Machine-learning estimates, not calculations

crystal & method & remark & W$_{sep}$ [J/m²] \\
\hline
Cmcm NbB(001) on Pm-3m PrCd(110) & surrogate r2SCAN+rVV10 & - & 2.79 \\
tetragonal Hf$_{2}$Si(211) on a rhombohedral RbNdS$_{2}$(0001) substrate & surrogate r2SCAN+rVV10 & this method failed a lab check: work of separation & 0.32 \\
orthorhombic Y$_{3}$Ge$_{4}$(001) on a hexagonal CdSe(10$\bar{1}$0) substrate & surrogate r2SCAN+rVV10 & this method failed a lab check: work of separation & 1.02 \\
fcc Cu(111) on a tetragonal TaO$_{2}$(100) substrate & surrogate r2SCAN+rVV10 & - & 1.04 \\
monoclinic Pt$_{3}$Si(11$\bar{1}$) on a H-phase Ti$_{2}$AlN(0001) substrate & surrogate r2SCAN+rVV10 & - & 5.32 \\
NiAs-type RhTe(10$\bar{1}$1) on a rhombohedral NiS(02$\bar{2}$1) substrate & surrogate r2SCAN+rVV10 & - & 1.56 \\
hexagonal WB$_{2}$(0001) on a cubic VN(100) substrate & surrogate r2SCAN+rVV10 & - & 3.36 \\
Au(111)/MoO$_{2}$(100) interface & surrogate r2SCAN+rVV10 & this method has passed no lab check, and failed one on pairs that react & 1.07 \\
Ca(111) on AlF3(11−20) (rhombohedral trifluoride structure) & surrogate r2SCAN+rVV10 & this method failed a lab check: a work of adhesion's change between two substrates & 0.89 \\
P-3m1 Er2O2Se(01-11) on F-43m GaN(110) & surrogate r2SCAN+rVV10 & - & 1.03 \\
L12 TmIn$_{3}$(110) on an orthorhombic BaAu$_{2}$P$_{4}$(001) substrate & surrogate r2SCAN+rVV10 & this method failed a lab check: work of separation & 1.8 \\
CsCl-type TbMg(110) on a cubic Laves phase YRh$_{2}$(110) substrate & surrogate r2SCAN+rVV10 & - & 3.29 \\
ε-Cu$_{15}$Si$_{4}$(110) on a cubic LaTe(100) substrate & surrogate r2SCAN+rVV10 & - & 1.88 \\
Fe(110)/TaC(110) interface & surrogate r2SCAN+rVV10 & this method has passed no lab check, and failed one on pairs that react & 4.74 \\
orthorhombic Ba$_{2}$ZnAs$_{2}$(010) on a B1 CdO(100) substrate & surrogate r2SCAN+rVV10 & - & 0.81 \\
Zr(0001)/YF$_{3}$(001) interface & surrogate r2SCAN+rVV10 & this method failed a lab check: a work of adhesion's change between two substrates & 1.37 \\